formula & symmetry & method & result \\
\hline
CePS & Pnma & ML-r²SCAN & elastic constant C$_{66}$ 44 GPa \\
orthorhombic PdSi (101) on top of cubic perovskite KTaO$_{3}$ (110) & - & ML-r²SCAN+rVV10 & interface dipole (ID) 0.9 eV \\
ZnCo$_{2}$Zr$_{5}$C$_{5}$ & P4/mmm & ML-PBEsol & μ$_{0M}$ 0.01 T \\
ordered Ca$_{0.5}$Sr$_{1.5}$Ge & Pmc2$_{1}$ & ML-r²SCAN & maximum thickness-shear electromechanical coupling coefficient k² 1 % \\